These calculated values have been blurred a little, so none is exact

diamond cubic Si, S-on-Si substitution and a vacancy left by a missing Si atom on neighbouring sites
functional: approximate HSE06
energy gain upon S_Si(+1) + v_Si(0) → S_Si–v_Si(+1): 2.37 eV